Learned estimates of DFT results for known or invented materials (not first-principles results):

ML-r²SCAN run on BPSn2 (I-42d, No. 122) finished: r2SCAN-calculated ε_inf = 15
ML-r²SCAN run on C6N6Na2Pt (P-31m, No. 162) finished: compression modulus = 17 GPa
ML-r2SCAN+rVV10 run on a-Mg0.31Zr0.28La0.22Si0.19O1.58 (remark: a learned potential made the glass) finished: mass density = 4.6 g/cc
ML-r²SCAN run on N12Ta7W (Pm, No. 6) finished: compression modulus = 300 GPa
ML-r²SCAN run on Mg3NiPt2Y3 (P-62m, No. 189) finished: heat of formation = -0.8 eV/atom
ML-r²SCAN run on Ca2Cu3GaGe4 (P-4m2, No. 115) finished: compression modulus = 82 GPa
an ML model of a dielectric-dependent hybrid+SOC run on LaScO3/PbZrO3 on PrScO3(001) (remark: this method failed a lab check) finished: valence band offset E_v(LaScO3) − E_v(PbZrO3) = -0.8 eV
ML-HSE06 run on Na2O6SiU (I41/acd, No. 142) finished: electronic contribution to the dielectric constant = 2.9
an ML model of the study of adsorption in HSE06+D4 (starting from r2SCAN's structures) run on Hf7Si (100) surface (C2/m, No. 12) finished: ΔE_ads of H (HSE06-D4) = -1.3 eV
ML-r²SCAN run on Mg2Ge7O16 (P-4b2), (110) surface, from the bulk band edges finished: ionization energy = 8.3 eV
ML-r2SCAN+rVV10 run on amorphous Co77Si23 oxide (remark: a learned potential made the glass) finished: Young's modulus = 88 GPa
ML-r2SCAN and HSE06 run on ZnSO4 (C2/c) finished: low-frequency dielectric constant = 6.2